Q: What does ML-r²SCAN+rVV10 give for a neutral missing Br atom in KAuBr4 (space group #14) (Br-rich)?
A: The formation energy is 1.2 eV.

Task: estimate the ML-r²SCAN+rVV10 result for Fm-3m Au(111) on Imm2 Cu2SnTe3(101) (remark: this method failed a lab check).
Answer: work of separation 1.2 J/m²